Surrogate-model predictions for real and hypothetical materials

When Os4Mo4CrTi7 (P3) is calculated with ML-r²SCAN, the ΔEf is -0.40 eV per atom.
When Zn2CaSrSe4(010) (Pm) is calculated with ML-r2SCAN+rVV10, the surface energy σ is 0.64 J/m^2.
We ran ML-r2SCAN+rVV10 on a two-layer Pd2PO2 slab (remark: this method failed a lab check) and found that its interfacial work of separation is 0.461 J/m^2.
We ran ML-r2SCAN+rVV10 on LaK2CsBr6 (R3) and found that its predicted energy gap is 4.58 eV.
When Sc3Au2Al (Fd-3m) is calculated with ML-r²SCAN, the bare plasma frequency ωpl is 1.70 eV.
When glassy As–Se (17 at.% As and 83 at.% Se) is calculated with an ML model of a learned potential, the specific mass is 4.15 g cm⁻³.
We ran ML-r2SCAN+rVV10 with HSE06 band edges on Fd-3m NdMg2(110) on Cmcm MgTi2O5(001) (remark: this method failed a lab check; 4f levels left out) and found that its Schottky barrier to the conduction band is 0.41 eV.
We ran ML-r²SCAN on amorphous Zr75Hf19Nb6 oxide (remark: a learned potential made the glass) and found that its static relative permittivity is 23.3.
When glassy zirconium tantalum phosphorus oxide (Ta/(Zr+Ta+P) = 0.14, P/(Zr+Ta+P) = 0.07) is calculated with ML-r²SCAN (remark: a learned potential made the glass), the static relative permittivity is 21.3.
We ran ML-r²SCAN on a LaCu2 contact to germanium(001) and found that its interfacial energy per unit area (γ_int) is -1.07 J/m^2.
We ran ML-r²SCAN on a ScPt contact to gallium arsenide (110) and found that its interfacial energy per unit area (γ_int) is 0.35 J/m^2.
We ran ML-r2SCAN+rVV10 on glassy Hf–Sb–Te (10 at.% Hf, 65 at.% Sb and 25 at.% Te) (remark: a learned potential made the glass) and found that its gravimetric density is 6.51 g cm⁻³.
We ran ML-r2SCAN+rVV10 on Mg(0001) on Sr-ended SrZrO3(101) (orthorhombic perovskite structure) (remark: this method failed a lab check) and found that its ideal work of separation (W_sep) is 0.79 J/m^2.
When C12H17FN3O6 (Fdd2) is calculated with ML-r2SCAN+rVV10, the hole effective mass mp* is 15.9 mₑ.
When RbCaYCl6 (P-31c) is calculated with ML-r2SCAN+rVV10, the conduction-band effective mass is 7.1 mₑ.
We ran ML-r²SCAN on AuAsSe (Pbcn) and found that its K0 is 31.4 GPa.
We ran ML-RPBE on YPr3N(100) (Pm-3m) and found that its H adsorption energy (RPBE) is -0.72 eV.
When Zr3Hf on top of a-ZrO2 is calculated with ML-r²SCAN (remark: a learned potential made the glass; this method failed a lab check), the effective work function (EWF) is 3.71 eV.
We ran ML-r2SCAN+rVV10 with HSE06 band edges on the h-YInO3(11-20)/cubic YNiBi(110) heterojunction and found that its valence band offset of YInO3 with respect to YNiBi is -3.44 eV.
We ran ML-r2SCAN+rVV10 on a niobium(110) coating on rock salt-type barium oxide (001) (remark: this method failed a lab check) and found that its ideal work of separation (W_sep) is 1.26 J/m^2.
When In0.25Ga0.75As/Zn0.3125Cd0.125Mg0.5625S0.375Se0.625 on InP(001) is calculated with ML-HSE06 + SOC (remark: this method failed a lab check), the conduction band offset of Zn0.3125Cd0.125Mg0.5625S0.375Se0.625 with respect to In0.25Ga0.75As is 0.69 eV.
When Zn13Li7(0001) (P-6m2) is calculated with ML-r²SCAN, the E_vac − EF is 3.27 eV.
We ran ML-r2SCAN+U on K2Ni(SeO4)2·2H2O (P-1) and found that its hole effective mass mp* is 9.7 mₑ.
We ran ML-r²SCAN on GdIn2GePd2Pt3 (Cmmm) and found that its bare plasma frequency ωpl is 4.26 eV.